| compound | space group | functional | result |
|---|---|---|---|
| Hf3Ga2Fe4O6 | P4/nmm | ML-DFT-r2SCAN | imaginary part of the dielectric constant due to interband transitions at 1.25 eV 11.5 |
| Sr₂CaNa₃Sb₂As | No. 38 | ML-DFT-HSE06 | estimated smallest direct band-gap energy E_g,dir 1.67 eV |
| SnMnGa₄ | No. 123 | ML-DFT-r2SCAN | minimum plasma frequency 3.85 eV |
| Hg₆W | No. 166 | ML-DFT-r2SCAN | D(E_F) 0.451 per eV per atom |